Machine-learning estimates, not calculations

hexagonal MoTe₂(0001) on rhombohedral Ca₂Pt₃O₈(0001) by ML-estimated r2SCAN+rVV10 => work of separation 0.4 J/m²
hexagonal GaS(0001) on rhombohedral CdCN₂(112̄0) by ML-estimated r2SCAN+rVV10 => work of separation 0.4 J/m²
hexagonal Si₃N₄(101̄0) on cubic SnTe(111) by ML-estimated r2SCAN+rVV10 => work of separation 1.2 J/m²
cubic ScSb(100) on trigonal CaCd₂As₂(101̄1) by ML-estimated r2SCAN+rVV10 (remark: this method failed a lab check: work of separation) => work of separation 0.7 J/m²
tetragonal NbP(101) on tetragonal ZrSiO₄(100) by ML-estimated r2SCAN+rVV10 (remark: this method failed a lab check: work of separation) => work of separation 1.4 J/m²
cubic LaS(100) on monoclinic CuAl(112̄) by ML-estimated r2SCAN+rVV10 => work of separation 1.5 J/m²
tetragonal V₈N(110) on orthorhombic LaRh(001) by ML-estimated r2SCAN+rVV10 => work of separation 3.2 J/m²
P21/m ZrTe3(001) on Fd-3m MgAl2O4(110) by ML-estimated r2SCAN+rVV10 (remark: this method failed a lab check: work of separation) => work of separation 0.4 J/m²
rhombohedral LaCuO₃(011̄2) on tetragonal ZrS(001) by ML-estimated r2SCAN+rVV10 => work of separation 4.6 J/m²
hexagonal Ti(0001) on cubic HfRu(110) by ML-estimated r2SCAN+rVV10 => work of separation 4.8 J/m²
film of Li(110) on YAlO₃(100) by ML-estimated r2SCAN+rVV10 (remark: this method failed a lab check: a work of adhesion's change between two substrates) => work of separation 1.3 J/m²
cubic Mo(100) on cubic PrMg₂(111) by ML-estimated r2SCAN+rVV10 => work of separation 3.2 J/m²
Pm-3n V3Ge(100) on Fm-3m Ni(111) by ML-estimated r2SCAN+rVV10 => work of separation 4.4 J/m²
cubic AlP(100) on cubic CuI(100) by ML-estimated r2SCAN+rVV10 => work of separation 0.7 J/m²
P63/mmc Dy(10-10) on R-3c LaAlO3(01-12) by ML-estimated r2SCAN+rVV10 (remark: this method failed a lab check: work of separation) => work of separation 2.3 J/m²
tetragonal FePd(001) on cubic VRh₃(110) by ML-estimated r2SCAN+rVV10 => work of separation 5.4 J/m²